Machine-learning estimates, not calculations

Compound & Theory & Remark & Work of separation (WoS) [J/m2] \\
\hline
Pnma Ba3GeO(010) on P-3m1 Sm2O2S(01-11) & estimated r2SCAN+rVV10 & - & 0.98 \\
P63/mmc Co(0001) on P63/m Si3N4(10-10) & estimated r2SCAN+rVV10 & this method failed a lab check: work of separation & 2.41 \\
TaB$_{2}$(10-11) (P6/mmm)/WS$_{2}$(0001) (P6$_{3}$/mmc) interface & estimated r2SCAN+rVV10 & this method failed a lab check: work of separation & 0.39 \\
C2/m CuAl(001) on Cmcm LaRh(010) & estimated r2SCAN+rVV10 & - & 2.6 \\
CuAu$_{3}$(100) (Pm-3m)/V$_{3}$Si(100) (Pm-3n) interface & estimated r2SCAN+rVV10 & - & 3.82 \\
Fe$_{2}$B(101) (I4/mcm)/HfH$_{2}$(112) (I4/mmm) interface & estimated r2SCAN+rVV10 & - & 3.69 \\
Ti$_{2}$GaC(0001) (P6$_{3}$/mmc)/Nb$_{6}$C$_{5}$(11-1) (C2/m) interface & estimated r2SCAN+rVV10 & - & 4.04 \\
SrMg(100) (Pm-3m)/MgSc$_{2}$S$_{4}$(110) (Fd-3m) interface & estimated r2SCAN+rVV10 & this method failed a lab check: work of separation & 1.35 \\